These calculated values have been blurred a little, so none is exact

At the approximate r2SCAN meta-GGA level, diffusion of interstitial Cu in zircon-type HfO<sub>4</sub>Si (q = +2, unpaired electrons: 1) shows an E<sub>m</sub> along [0 0 1] of 0.14 eV.